Calculated results with some random noise added

Formula	Symmetry	Case	Method	Remark	Result
HfZrO4	Pc	Ga on Hf's site next to W on Hf's site, an ordered alloy	approximate HSE06	a level of Ga_Hf–W_Hf may be missing	location of ε(+1/0) above the valence band edge 2.9 eV
zinc-blende SiGe	-	Ge monovacancy adjacent to an interstitial F atom, an ordered alloy	approximate HSE06	v_Ge–F_i can rearrange into a lower defect	ε(-1/-2) above the valence band maximum 1.09 eV
quartz-type GeO2	-	complex of a vacancy on the O sublattice and the O vacancy at nearest-neighbour separation	approximate HSE06	at or just beyond a band edge in HSE06	thermodynamic -1/-2 level above the valence band 5.85 eV
rutile TiO2	-	O vacancy	approximate HSE06	sensitive to the host's soft mode	transition level above valence band (+1/0) 3.2 eV
monoclinic HfO2	-	Y in place of one Hf atom beside Si on the Hf site	approximate HSE06	some electrons of Si_Hf–Y_Hf(-2) may be the host's own; some electrons of Si_Hf–Y_Hf(-3) may be the host's own	-2/-3 charge-state transition energy above the VBM 5.05 eV
C-type Y2O3	-	nearest-neighbor pair of an extra, interstitial oxygen atom and a Ge_Y substitution	approximate HSE06	Ge_Y–O_i(-1) is lower with its parts further apart	+1/-1 ionization level above the VBM 1.85 eV
monoclinic ZrO2	-	Sc substituting for Zr beside N on the O site	approximate HSE06	-	ε(+2/+1) − E_V 1.72 eV
α-Al2O3	R-3c	C at an Al site paired with a missing O atom	approximate HSE06	C_Al–v_O(-2) can rearrange into a lower defect; C_Al–v_O(-4) can rearrange into a lower defect; C_Al–v_O(-4) may not be converged; C_Al–v_O can rearrange into a lower defect; the host may rearrange around C_Al–v_O(-4)	energy of the -2/-4 transition above the valence band top 6.83 eV
wurtzite AlN	-	1NN complex of substitutional B on the Al site with Ca at a site normally held by Al	approximate HSE06	-	(+1/0) level measured from the valence band maximum 0.13 eV
hexagonal La2O3	-	O vacancy beside Zr replacing a La atom	approximate HSE06	-	ε(+1/-2) referenced to the valence band edge 4.51 eV
InGaZnO4	P2/m	Si on Ga's site next to a vacancy of O, an ordered alloy	approximate HSE06	-	+3/+1 level, VBM-referenced 1.7 eV
2H-WSe2	P63/mmc	N-on-Se substitution and the Se vacancy side by side	approximate HSE06	N_Se–v_Se(-2) has its parts in two layers	E(-1/-2) − E_VBM 1.38 eV
4H-SiC	P63mc	one Ti atom in place of a host Si atom and a single P atom replacing Si on neighbouring sites	approximate HSE06	-	transition level above valence band (+1/0) 2.41 eV
α-quartz SiO2	P3221	As-on-Si substitution and the C-on-O substitution on neighbouring sites	approximate HSE06	As_Si–C_O can rearrange into a lower defect	energy of the 0/-1 transition above the valence band top 5.14 eV
beta-Si3N4	P63/m	1NN complex of one Hf atom in place of a host Si atom with C on the Si sublattice	approximate HSE06	-	thermodynamic 0/-1 level above the valence band 3.92 eV
silicon	-	Te_Si substitution paired with a missing Si atom	approximate HSE06	at or just beyond a band edge in HSE06	ε(+2/+1) above the valence band maximum -0.05 eV